Learned estimates of DFT results for known or invented materials:

crystal & symmetry & case & theory & remark & result \\
\hline
Bi2Se3(0001) with an Ag2BaSnSe4(010) overlayer & - & - & ML-r2SCAN+rVV10 with HSE06 band edges & - & valence band offset of the film with respect to the substrate 0.85 eV \\
Cd3HgS4 & P-43m, cubic & F-on-S substitution (F_S), in the growth limit that most favours this defect & ML-r2SCAN+rVV10 with HSE06 band edges & further charges may be stable & energy of defect formation with the Fermi level at the gap centre 0.67 eV \\
CuGaMg3PtY3 & P-6, hexagonal & - & ML-DFT (r2SCAN) & - & E_form -0.59 eV atom⁻¹ \\
In(101)/ZrSi(210) & - & - & ML-r2SCAN+rVV10 & this method failed a lab check & work of separation 1.63 J/m² \\
TlCl(100) with a NaI(110) overlayer, coincidence cell 2 & - & - & ML-r2SCAN+rVV10 with HSE06 band edges & - & valence band offset of the film with respect to the substrate -0.45 eV \\
Ca(001)/TaN-terminated Ta2N(−12−11) & - & - & ML-r2SCAN+rVV10 & this method failed a lab check & work of separation 1.89 J/m² \\
Mn9Ni18Si5Sn7 & Pmma, orthorhombic & - & ML-DFT (r2SCAN) & - & estimated band-gap energy 0.00 eV \\
AgGa14InO24 & P1, triclinic & - & ML-DFT (r2SCAN) & - & effective mass of a hole (m*h) 7.7 m0 \\
interface between crystalline TiZrN2 and Al2O3 & - & - & ML-DFT (r2SCAN) & a learned potential made the glass; this method failed a lab check & metal gate effective work function 3.21 eV \\
amorphous Ti0.8Nb0.2O2.1 on InSb & - & - & ML-r2SCAN with hybrid band edges & a learned potential made the glass; this method failed a lab check & conduction band offset of the insulator with respect to the semiconductor 1.72 eV \\
C2InNNb4 & P6/mmm, hexagonal & - & ML-hybrid DFT (HSE06) & - & estimated band-gap energy 0.00 eV \\
Os(0001)/CoSi2(111) & - & - & ML-r2SCAN+rVV10 & this method failed a lab check & work of separation 4.35 J/m² \\
Ni(111)/CoSi(001) & - & - & ML-r2SCAN+rVV10 & this method failed a lab check & work of separation 4.07 J/m² \\
SiO2(100) (P4_12_12) with a Cu2CdSiTe4(110) overlayer & - & - & ML-r2SCAN+rVV10 with HSE06 band edges & - & valence band offset of the film with respect to the substrate 4.04 eV \\
CuGa3Se5 & C222 & - & ML-r2SCAN+rVV10 & - & effective mass of a hole (m*h) 0.92 m0 \\
Ir4LaMg8 & Cmmm, orthorhombic & - & ML-DFT (r2SCAN) & - & B0 88 GPa \\